ML estimates for known or invented materials (not first-principles results).

Crystal, Symmetry, System, Theory, Remark, Result
Sc2TiRh5Si2, P4/mbm, -, ML-r²SCAN, -, bare plasma frequency ωpl 3.64 eV
K(BrF)(Br2AsO4), P21/c, -, ML-r²SCAN, -, hole effective mass mh* 6.7 mₑ
hexagonal NaAuGa, P63/mmc, "neutral Na vacancy defect, Na-rich conditions", ML-r²SCAN, -, formation enthalpy 1.17 eV
Ge55Se45 glass, -, -, ML-r2SCAN+D3, a learned potential made the glass, predicted band gap excluding tail states 1.36 eV
monoclinic Li6MgS4, C2, -, "ML-r2SCAN+rVV10, without spin-orbit coupling, averaged at 300 K, over all directions", -, direction-averaged hole mass 1.57 mₑ
IrSn in contact with InGaAs2 (110), -, -, ML-r²SCAN, -, specific interface energy γi 0.68 J/m²
"In0.75Al0.25P/In0.5Al0.5As0.625Sb0.375, coherently strained to (001)-oriented InP", -, -, ML-HSE06 + SOC, this method failed a lab check, barrier height for electrons going from the first layer to the second layer 0.06 eV
hexagonal PuSb3, P63/mmc, -, ML-HSE06, -, predicted band gap 0.00 eV